Within ML-r2SCAN meta-GGA, ScCoIn₂ [I4/mmm] is found to have a shear modulus of 45 GPa. Within ML-r2SCAN+rVV10, Co₂Pd₁₄S₇ [P4̄3m] is found to have a shear modulus of 41 GPa. ordered Al₀.₁₈₇₅In₀.₂₅Ga₀.₅₆₂₅As [P222₁] was studied in ML-r2SCAN meta-GGA, where its shear modulus equals 41 GPa. Within ML-r2SCAN meta-GGA, Ta₂Cu₃AgGe₄ [P4̄m2] is found to have a shear modulus of 45 GPa. Within ML-r2SCAN meta-GGA, Zr₁₂Zn₃Ga [P4/mmm] is found to have a shear modulus of 50 GPa. Mg₂Ti₂₀NbO₃₁ [R3m] was studied in ML-r2SCAN meta-GGA, where its shear modulus equals 73 GPa. Within ML-r2SCAN meta-GGA, NbAu5Zn4 [P4/mmm] is found to have a shear modulus of 33 GPa. BaLa₂Mg₄Ga₅Rh₂ [Immm] was studied in ML-r2SCAN+rVV10, where its shear modulus equals 34 GPa.